compound & theory & remark & density [g cm⁻³] \\
\hline
B$_{24.4}$Al$_{10}$Y$_{5.6}$O$_{60}$ glass & ML-r2SCAN+rVV10 & a learned potential made the glass & 2.86 \\
amorphous Ge48Ba27Si21Ir4 oxide & ML-r2SCAN+rVV10 & a learned potential made the glass & 4.38 \\
Si$_{17.4}$Ta$_{13.7}$O$_{68.9}$ glass & ML-r2SCAN+rVV10 & a learned potential made the glass & 4.60 \\
amorphous Cu93Zr7 oxide & ML-r2SCAN+rVV10 & a learned potential made the glass & 5.70 \\